Rough figures, taken from calculations and perturbed at random

We ran approximate HSE06 on the Ga-on-As substitution as a nearest neighbour of the Se_As substitutional defect in zinc-blende GaAs (F-43m) (remark: at or just beyond a band edge in HSE06) and found that its energy of the +2/+1 transition above the valence band top is 0.12 eV.
When the C_Ge-S_Ge complex in germanium is calculated with approximate HSE06, the equilibrium binding energy at the valence band's top is 0.02 eV.